Estimated by a model fitted to DFT

Crystal	System	Theory	Remark	Transition level for 0/-1 relative to the VBM [eV]
zinc-blende ZnSe	bromine on the selenium site paired with the zinc vacancy	ML-predicted HSE06	shallow levels aren't counted	0.34